Estimates, from a fitted model

Table. ML-estimated fundamental band gap [eV].
TiNiW0.0269S0.0011O3: 2.5
SnZr0.48Ti0.52Se3: 0.73
Cu1.97Ag0.03O: 2.2
BaGa2SiSe6 (P1, no. 1): 2.8
K0.2Tl3.8ZrSe4: 1.3
Rb2Nd2Sb2S9: 2.1
In7O5F11: 4.7
K0.2Na0.8CS: 3.4
CsCd5Mg3In5Te16: 1.6
Ga3AgTe5: 1.2
SrAlCr2FeO7: 1.8
Mg0.97As0.03O: 6.6
Li1.88Rb0.12O: 6.3
Li2MgB4H20N4: 6.6
Rh0.98P0.02I3 (C2/m, no. 12): 1.2
CaLa2O4: 5.2
Ag0.98Cu0.02CrSe2: 0.52
Ge0.97B0.03S: 1.7
TlAl(PS3)2: 2.9
Cs2ZrAg2S4 (C222, no. 21): 2.9
K2Zn3Te4 (Ibam): 2.5
BaGa3AgS6: 3.1
F2 (P63/mmc, no. 194): 6.3
RbAl5Cd6Se12S2: 2.5